Estimates for ideal, clean interfaces

At the estimated r2SCAN+rVV10 level, MoC(101̄1) (tungsten carbide structure) covered by La(111) (remark: this method has passed no lab check, and failed one on pairs that react) shows an ideal work of separation of 3.03 J/m².

According to estimated r2SCAN+rVV10, the Ni₅Ge₃(100)/TiTc(110) interface has an ideal work of separation of 4.14 J/m².